Machine-learning estimates, not calculations

Crystal  Symmetry  System  Functional  Remark  Result
4H-SiC  P63mc  Cd on Si's site next to a vacancy of Si  surrogate HSE06  shallow levels aren't counted  ε(−/2−) − Ev 1.77 eV
baddeleyite-type hafnium(IV) oxide  -  complex of a substitutional Sr impurity at the Hf site and a substitutional Re impurity at the Hf site (SrHf–ReHf)  ML-HSE06  -  E_bind (> 0 is attractive) for Re_Hf²⁺ + Sr_Hf²⁻ → (Re_Hf–Sr_Hf)⁰ 1.18 eV